Compound & Symmetry & Method & Result \\
\hline
Al$_{7}$N$_{8}$Sc & Cm & ML-HSE06 & electronic dielectric constant 4.4 \\
FeLa$_{3}$S$_{7}$Sc & P6$_{3}$ & ML-HSE06 & electronic dielectric constant 6.4 \\
AsBrMgS$_{2}$ & C2/m & ML-r2SCAN & r2SCAN electronic dielectric constant 6.1 \\
AsCa$_{2}$P$_{3}$Sn$_{2}$ & C2 & ML-r2SCAN & electronic dielectric constant 8 \\